ML estimates for known or invented materials (not calculations)

Compound & Symmetry & Case & Functional & Remark & Result \\
\hline
Y$_{2}$RbCsS$_{4}$ & Cmce & - & ML-r²SCAN+rVV10 & - & energy of formation -2.14 eV/atom \\
SrTiO3/SrSnO3 on KTaO3(001) & - & - & an ML model of a dielectric-dependent hybrid with spin–orbit coupling & this method failed a lab check & electron barrier from the first layer into the second 0.15 eV \\
PtAgIO$_{6}$ & P$\bar{3}$1c & - & ML-r²SCAN & - & energy of formation -0.36 eV/atom \\
Zn$_{3}$Cu$_{6}$SnTe$_{4}$Pb$_{2}$S$_{8}$ & I$\bar{4}$2m & neutral $\mathrm{V_{Sn}}$ center, Sn-rich growth conditions & ML-r²SCAN+rVV10 & - & defect formation energy 2.66 eV \\
HgZnTe (Hg content 43.75%)–Hg$_{0.5}$Mg$_{0.5}$Se$_{0.4375}$Te$_{0.5625}$ heterointerface, coherently strained to (001)-oriented CdTe & - & - & ML-HSE06 with spin–orbit coupling & this method failed a lab check & electron barrier from the first layer into the second -0.08 eV \\
β-(Al$_{0.75}$In$_{0.25}$)$_{2}$O$_{3}$–β-Al$_{0.75}$In$_{0.25}$GaO$_{3}$ heterointerface, coherently strained to ($\bar{2}$01)-oriented β-Al$_{0.25}$Ga$_{1.75}$O$_{3}$ & - & - & an ML model of a dielectric-dependent hybrid with spin–orbit coupling & this method failed a lab check & hole barrier from the first layer into the second -0.09 eV \\
ZrTe$_{2}$ contact to monolayer GaSe & - & - & ML-r²SCAN+rVV10 with HSE06 band edges & this method failed a lab check & electron barrier 1.62 eV \\
RuZnAg$_{2}$O$_{4}$ & P2/m & - & ML-r²SCAN & - & mean electron mass 1.98 m_e \\
AlInP$_{2}$ & P$\bar{4}$m2 & $\mathrm{Al_{i}}$ migration, ion charge: 3, path: the easiest & ML-HSE06 on a learned potential's paths & - & migration barrier 1.63 eV \\
Al$_{3}$Li$_{2}$KSb$_{2}$Te$_{2}$Br$_{2}$ & Pmc2$_{1}$ & - & ML-r²SCAN+rVV10 & - & shear modulus 14.2 GPa \\
AlBePTe & R3m & - & ML-r²SCAN & - & mean electron mass 0.39 m_e \\
HgAg$_{2}$GeS$_{4}$ & Pc & neutral $\mathrm{V_{Ag}}$ center, Ag-rich growth conditions & ML-r²SCAN+rVV10 & - & defect formation energy 0.92 eV \\